Estimates, from a fitted model

For each compound: ML-estimated band gap [eV]; ML-estimated melting point [kelvin]; ML-estimated thermal conductivity [W/(m K)]; ML-estimated atomic volume [Å³]; ML-estimated CTE [10⁻⁶/K]
Rb0.4Tl0.6SbO3 (Pm-3m) = 2.95, 1300, 1.93, 16.04, 9.6
InKS0.4Te1.6 = 1.93, 990, 0.73, 32.9, 26.4
Pr1.31Bi0.69Fe2O6.94 = 1.63, 1600, 2.77, 12.12, 9.2
Cu1.8Zn0.2GeO4 (I41/amd) = 2.54, 1500, 4.76, 10.90, 8.7
Zn2NF (zinc nitride fluoride) (Fm-3m) = 3.33, 1400, 4.43, 11.61, 13.9
In2SiTe = 0.98, 810, 3.83, 30.6, 6.9
AlAg5Se4 = 1.27, 1100, 0.276, 22.2, 16.4
BaEr2Co0.5Mn0.5O5 = 2.46, 2000, 1.63, 13.70, 10.8
CaBeZn0.96Mg0.04N2 = 2.83, 1600, 4.99, 11.96, 10.1
BaBiO(PO4) = 3.74, 1400, 1.52, 15.45, 13.5
Co0.88Cu0.12O = 2.18, 1600, 6.4, 9.66, 11.7
Sr2GdInTe5 = 1.39, 1300, 0.70, 33.6, 14.2
Rh0.67O1.8S0.2 = 1.33, 1300, 6.9, 10.95, 9.4
BiSnIO2 = 1.82, 1000, 1.02, 21.8, 17.0
CdY0.47Bi0.53ClO2 (P21/m) = 3.14, 1300, 1.30, 18.04, 13.2
Rh0.5Ir0.5Se2 = 0.75, 1400, 4.14, 18.49, 9.5
Fe0.068Cd0.102ZrSe2 = 0.85, 1600, 2.10, 24.9, 12.1
Al7C2.7Sr0.3N3 = 1.65, 2100, 12.3, 11.38, 6.6
InAs0.93P0.07 = 0.44, 1100, 11.5, 27.7, 5.1
BaCa2N2 = 2.06, 1500, 2.31, 20.6, 13.1
P0.66GaAs0.34 (I-42d) = 2.09, 1500, 26.4, 21.0, 5.5
Ca0.99Ba0.01Al4O7 = 6.59, 2200, 5.9, 12.49, 5.1
Rb2Sr3I8 = 4.86, 850, 0.59, 46.5, 34.4
TiTl2Si3O9 = 3.57, 1300, 1.71, 13.97, 7.2